| formula | space group | case | theory | remark | result |
|---|---|---|---|---|---|
| ThSiSeS3 | C2 | - | ML-r2SCAN+rVV10 | - | isotropic average of the lattice thermal conductivity tensor at room temperature without isotopic disorder (phonon Boltzmann equation, r2SCAN meta-GGA) 1.8 W/m·K |
| OsLiO₃ | Pnma, orthorhombic | Li/Os site exchange, charge: 0 | ML-r²SCAN | - | ΔE for site exchange of a nearby atom pair 2.3 eV |
| CoAl(110) on YAlO3(100) (orthorhombic perovskite structure) | - | - | ML-r2SCAN+rVV10 | this method failed a lab check | W_sep 1.5 J/m² |
| junction between GaAs and Hg₀.₃₇₅Zn₀.₆₂₅S grown on GaAs(110) | - | - | ML-HSE06 + spin-orbit coupling | this method failed a lab check | conduction band discontinuity ΔEc (positive if higher in Hg₀.₃₇₅Zn₀.₆₂₅S) -0.6 eV |
| Hf | P6₃/mmc, hexagonal | dilute Pt dopant | ML-r²SCAN | - | enthalpy of dissolution of the solute from its elemental form -1.0 eV |
| cubic Ni(100) on a trigonal BaMg₂P₂(0001) substrate | - | - | ML-r2SCAN+rVV10 with HSE06 band edges | this method failed a lab check | Schottky barrier to the conduction band 0.2 eV |
| RbKBr₂O₈ | P4₂/nnm, tetragonal | (111) surface | ML-r²SCAN | - | ionisation energy 7.5 eV |
| InAuScY | F4̄3m, cubic | - | ML-r²SCAN | - | shear modulus G 27 GPa |
| ZrSn on amorphous Al2O3 | - | - | ML-r²SCAN | a learned potential made the glass | ideal work of separation with unrelaxed surfaces 1.1 J/m² |
| BiScSe2 | R-3m | neutral Sc vacancy, Sc-rich | ML-r2SCAN+rVV10 | - | formation enthalpy 5.4 eV |
| PdTi | P4/mmm, tetragonal | (101) surface | ML-r²SCAN | - | adsorption energy of H₂O calculated with the r²SCAN functional -0.8 eV |
| AuMo/Al₂O₃ interface, with 2 O/nm² at the interface | - | - | ML-r²SCAN | a learned potential made the glass; this method failed a lab check | effective metal work function 4.9 eV |
| HfMgCs₂S₄ | Fddd, orthorhombic | Hf_{Cs}, under the most favorable growth conditions for the defect | ML-r2SCAN with HSE06 band edges | further charges may be stable | defect formation energy at mid-gap 2.5 eV |
| Ni₃Si/c-BN(001) metal-semiconductor junction | - | - | ML-r²SCAN | - | interfacial energy per unit area (γ_int) 4.1 J/m² |
| Ba₃Ge₆Sb₂Te₁₅As₆ | R3, rhombohedral | V_{As} | ML-HSE | further charges may be stable | charge-state transition level (0/-) referenced to the VBM 0.4 eV |
| Pt2Te13 | P21/m | (10-1) surface | ML-r²SCAN | - | work function Φ 4.8 eV |
| polar orthorhombic ZrO₂ | - | N_{O} | ML-DD-RSH-CAM | further charges may be stable | charge-state transition level (+/0) referenced to the VBM 2.6 eV |
| Cs2Ta4O11 | R-3c | - | ML-HSE | - | predicted energy gap 4.9 eV |
| junction between CdS₀.₈₁₂₅Se₀.₁₈₇₅ and AlAs₀.₅Sb₀.₅ grown on InP(001) | - | - | ML-HSE06 + spin-orbit coupling | this method failed a lab check | conduction band discontinuity ΔEc (positive if higher in AlAs₀.₅Sb₀.₅) 1.0 eV |
| Sm2Al3Ge4 | Cmce | (001) surface | ML-r²SCAN | - | work function Φ 4.1 eV |
| C12H10BiV3N2 | P-1 | - | ML-r2SCAN+rVV10 | - | conduction-band effective mass 6 m₀ |
| BiFe2Si2O9 | P1 | - | ML-r2SCAN+U and HSE06 | - | ε_inf 4.0 |
| Bi2O2(SeO3) | Aem2 | - | ML-r2SCAN+rVV10 | - | static dielectric constant ε0 29 |
| LaY₃Ge₄ | Pmm2, orthorhombic | - | ML-r²SCAN | - | formation energy per atom -0.9 eV/atom |
| Sn₄PdAs₂ | C2/m, monoclinic | (111) surface | ML-RPBE | - | DFT (RPBE) adsorption energy for S* -0.2 eV |
| BiNdHf | Pnma, orthorhombic | - | ML-r²SCAN | - | formation energy per atom -0.5 eV/atom |
| P21/c As2S3(010) on Pm-3m CsPbF3(100) | - | - | ML-r2SCAN+rVV10 | this method failed a lab check | W_sep 0.3 J/m² |
| Al solute in Ir at 450 K | - | - | ML-r²SCAN | - | grain-boundary segregation free energy ΔG_seg -0.3 eV |
| ZrGa/AlN(0001) metal-semiconductor junction | - | - | ML-r2SCAN with HSE06 band edges | this method failed a lab check | Schottky barrier to the conduction band 2.3 eV |
| Re₃Nb/Al₂O₃ interface | - | - | ML-r²SCAN | a learned potential made the glass | ideal work of separation with unrelaxed surfaces 2.6 J/m² |
| Ta₃GaN₆ | P1̄, triclinic | (11̄0) surface, from the bulk band edges | ML-r²SCAN | - | ionisation energy 6.1 eV |
| glassy Sc₂O₃-B₂O₃ (molar ratio 94:6) | - | - | ML-r2SCAN+rVV10 | a learned potential made the glass | Young's modulus 135 GPa |